Compound	Space group	Case	Functional	Electron effective mass m* [m_e]
C13H10FNO4S	Pc	-	ML-r2SCAN+rVV10	7.5
HgGa2Te2	P-6m2, No. 187	-	ML-HSE06 with spin-orbit coupling where it matters, over all directions	0.228
KBaPrTeS2	Cmcm, No. 63	-	ML-r2SCAN+rVV10	0.65
Gd2ReS5	I4/m, No. 87	-	ML-r2SCAN meta-GGA	1.49
Sr2GaPaO6	P21/c, No. 14	carriers: both	ML-HSE06 with spin-orbit coupling where it matters, over all directions	25.3
LiCaB3S6	Cc, No. 9	-	ML-r2SCAN meta-GGA	2.66
In4SnS7	Pmn21, No. 31	-	ML-r2SCAN+rVV10	0.52
RbMgUBr6	P-31c, No. 163	-	ML-r2SCAN+U+rVV10	8.2
NaCa3Sb2H	P212121, No. 19	-	ML-r2SCAN+rVV10	1.22
K3GdI3Br3	R3	-	ML-r2SCAN+rVV10	37
Fe3O2F5	Cc, No. 9	-	ML-r2SCAN+U	19.7
CaMn2ZnOsO8	C2, No. 5	-	ML-r2SCAN+U	2.9